Neural-network predictions for real and hypothetical materials (not simulated directly).

ML-r2SCAN gives ScNiSi on 3C-SiC(110) an interface energy of 2.15 J/m2.

ML-r2SCAN predicts that BeTe (110) with a Pd overlayer has an interface energy of -0.60 J/m2.

ML-r2SCAN predicts that YRh5 on ZnTe(001) has an interface energy of -0.36 J/m2.

ML-r2SCAN predicts that InGaAs2 (110) with a TiCu overlayer has an interface energy of -0.15 J/m2.

ML-r2SCAN gives Si (111) with a Sc5Si3 overlayer, with Ti segregated at the interface an interface energy of 0.38 J/m2.

ML-r2SCAN gives NiGe on InGaP2(001) an interface energy of 0.96 J/m2.

ML-r2SCAN gives AlGaN2 (10-10) with a Sc2Pt overlayer an interface energy of -0.93 J/m2.

ML-r2SCAN gives Si (001) with a NbNi3 overlayer an interface energy of 0.06 J/m2.

ML-r2SCAN gives AlGaN2 (0001) with a Be4B overlayer an interface energy of -0.17 J/m2.

ML-r2SCAN gives AlAs (001) with a La3In overlayer an interface energy of -1.55 J/m2.

ML-r2SCAN gives InAlP2 (001) with a Ti2Cu3 overlayer an interface energy of -0.63 J/m2.

ML-r2SCAN predicts that Si (110) with a TiFe overlayer has an interface energy of 0.58 J/m2.

ML-r2SCAN gives GaSb (001) with a Pt3Sn overlayer an interface energy of -0.08 J/m2.

ML-r2SCAN predicts that BAs (001) with a Ni3Ge overlayer has an interface energy of 1.06 J/m2.

ML-r2SCAN gives YRh5 on SiGe(001) an interface energy of -2.49 J/m2.

ML-r2SCAN predicts that BeTe (001) with a RuB2 overlayer has an interface energy of 1.76 J/m2.

ML-r2SCAN predicts that CdS (10-10) with a NbZn3 overlayer has an interface energy of 0.78 J/m2.

ML-r2SCAN gives SiGe (001) with a ScAg4 overlayer an interface energy of 0.40 J/m2.

ML-r2SCAN gives BAs (110) with a Pd2B overlayer an interface energy of 1.19 J/m2.

ML-r2SCAN predicts that 3C-SiC (001) with a Ta2AlC overlayer has an interface energy of 1.53 J/m2.

ML-r2SCAN predicts that AlN (0001) with a Ta5B6 overlayer has an interface energy of 2.88 J/m2.

ML-r2SCAN predicts that In2AsP (110) with an Au3Cu overlayer has an interface energy of 0.51 J/m2.

ML-r2SCAN gives Ca on InAs(110) an interface energy of -3.53 J/m2.

ML-r2SCAN predicts that ZnO (000-1) with a V3Sn overlayer has an interface energy of -1.58 J/m2.